Surrogate-model predictions

According to surrogate r2SCAN+rVV10, α-Ti$_2$Se(100)/orthorhombic LiC(011) (remark: this method failed a lab check: work of separation) has a work per unit area to separate the interface into two free surfaces of 1.4 J m⁻².
At the surrogate r2SCAN+rVV10 level, hexagonal Ru(0001)/tetragonal BaS$_3$(100) (remark: this method failed a lab check: work of separation) shows a work per unit area to separate the interface into two free surfaces of 2.86 J m⁻².
According to surrogate r2SCAN+rVV10, Mo$_2$C(101) covered by Sr(001) (remark: this method has passed no lab check, and failed one on pairs that react) has a reversible work per unit area to separate the interface into two free surfaces of 1.92 J m⁻².
At the surrogate r2SCAN+rVV10 level, trigonal Ce$_2$N$_2$Se(01-11)/rock-salt LiH(100) shows a work per unit area to separate the interface into two free surfaces of 0.57 J m⁻².
At the surrogate r2SCAN+rVV10 level, bcc W(100)/tetragonal PtS(101) (remark: this method failed a lab check: work of separation) shows a work per unit area to separate the interface into two free surfaces of 3.9 J m⁻².
At the surrogate r2SCAN+rVV10 level, tetragonal W$_2$B(101)/α-GaGeTe(0001) (remark: this method failed a lab check: work of separation) shows a work per unit area to separate the interface into two free surfaces of 1.48 J m⁻².
According to surrogate r2SCAN+rVV10, tetragonal InGaSb$_2$(001) [zincblende (100)]/δ-ZnCl$_2$(010) has a work per unit area to separate the interface into two free surfaces of 0.74 J m⁻².
At the surrogate r2SCAN+rVV10 level, cubic NiAl(111)/monoclinic Zn$_3$Mo$_2$O$_9$(001) (remark: this method failed a lab check: work of separation) shows a work per unit area to separate the interface into two free surfaces of 1.82 J m⁻².
At the surrogate r2SCAN+rVV10 level, fcc Ni(110)/anti-ThCr2Si2-type Gd$_2$BiO$_2$(101) shows a work per unit area to separate the interface into two free surfaces of 2.21 J m⁻².
At the surrogate r2SCAN+rVV10 level, cubic Co$_2$MnGa(100)/rhombohedral SmSI(0001) (remark: this method failed a lab check: work of separation) shows a work per unit area to separate the interface into two free surfaces of 0.64 J m⁻².
At the surrogate r2SCAN+rVV10 level, monoclinic AlNbO$_4$(001)/orthorhombic V$_2$MoO$_8$(010) shows a work per unit area to separate the interface into two free surfaces of 1.43 J m⁻².
At the surrogate r2SCAN+rVV10 level, Im-3m Ra(100) on Pm-3m ZrRh3(100) shows a work per unit area to separate the interface into two free surfaces of 2.34 J m⁻².
At the surrogate r2SCAN+rVV10 level, Al(111) on BN(110) (zinc blende structure) (remark: this method failed its lab check) shows a reversible work per unit area to separate the interface into two free surfaces of 1.11 J m⁻².
At the surrogate r2SCAN+rVV10 level, cubic HfW$_2$(100)/monoclinic BiO$_2$(100) (remark: this method failed a lab check: work of separation) shows a work per unit area to separate the interface into two free surfaces of 6.58 J m⁻².
According to surrogate r2SCAN+rVV10, AlB2-type YbSi$_2$(11-20)/monoclinic Pt$_6$Si$_5$(001) has a work per unit area to separate the interface into two free surfaces of 2.44 J m⁻².
At the surrogate r2SCAN+rVV10 level, TaN(11-20) [P-6m2]/cubic ScS(100) shows a work per unit area to separate the interface into two free surfaces of 2.09 J m⁻².
At the surrogate r2SCAN+rVV10 level, Aea2 Si2CN4(100) on C2/m HgCdO2(100) shows a work per unit area to separate the interface into two free surfaces of 1.27 J m⁻².
According to surrogate r2SCAN+rVV10, Pnma Co2Si(101) on P63/mmc BN(0001) (remark: this method failed a lab check: work of separation) has a work per unit area to separate the interface into two free surfaces of 0.81 J m⁻².
According to surrogate r2SCAN+rVV10, P4/nmm LaOCl(001) on P63/mmc InGaO3(0001) has a work per unit area to separate the interface into two free surfaces of 0.26 J m⁻².
At the surrogate r2SCAN+rVV10 level, polar orthorhombic hafnia-type HfO$_2$(100) covered by Zn(0001) (remark: this method failed a lab check: a work of adhesion's change between two substrates) shows a reversible work per unit area to separate the interface into two free surfaces of 0.56 J m⁻².
At the surrogate r2SCAN+rVV10 level, F-43m VFeSb(100) on Fm-3m Rb2O(111) shows a work per unit area to separate the interface into two free surfaces of 1.13 J m⁻².
At the surrogate r2SCAN+rVV10 level, fcc Cu(111)/CsCl-type NdCd(110) shows a work per unit area to separate the interface into two free surfaces of 2.5 J m⁻².
At the surrogate r2SCAN+rVV10 level, cubic Fe$_3$O$_4$(110)/hexagonal MnBi(10-10) shows a work per unit area to separate the interface into two free surfaces of 1.26 J m⁻².
According to surrogate r2SCAN+rVV10, Pm-3m ZrIr3(110) on P-6m2 WC(10-10) has a work per unit area to separate the interface into two free surfaces of 5.27 J m⁻².
According to surrogate r2SCAN+rVV10, Pm-3m LiTl(110) on Fd-3m Lu2Ti2O7(110) (remark: this method failed a lab check: work of separation) has a work per unit area to separate the interface into two free surfaces of 1.06 J m⁻².
According to surrogate r2SCAN+rVV10, tetragonal BAsO$_4$(100)/half-Heusler YPtSb(110) has a work per unit area to separate the interface into two free surfaces of 1.08 J m⁻².
At the surrogate r2SCAN+rVV10 level, Pm-3m VIr3(110) on Cmce P(010) (remark: this method failed a lab check: work of separation) shows a work per unit area to separate the interface into two free surfaces of 3.63 J m⁻².
At the surrogate r2SCAN+rVV10 level, orthorhombic YSi(010)/orthorhombic YGe(001) shows a work per unit area to separate the interface into two free surfaces of 1.76 J m⁻².
At the surrogate r2SCAN+rVV10 level, P4/nmm ZrSiSe(001) on P63/mmc NiAs(10-10) shows a work per unit area to separate the interface into two free surfaces of 0.51 J m⁻².
At the surrogate r2SCAN+rVV10 level, CsCl-type HoHg(110)/orthorhombic Ca$_3$SiO(100) (remark: this method failed a lab check: work of separation) shows a work per unit area to separate the interface into two free surfaces of 1.48 J m⁻².
At the surrogate r2SCAN+rVV10 level, cubic ScAl$_3$(100)/CsCl-type NdHg(110) shows a work per unit area to separate the interface into two free surfaces of 2.04 J m⁻².
At the surrogate r2SCAN+rVV10 level, hexagonal Co(0001)/orthorhombic Y$_4$C$_5$(100) shows a work per unit area to separate the interface into two free surfaces of 2.06 J m⁻².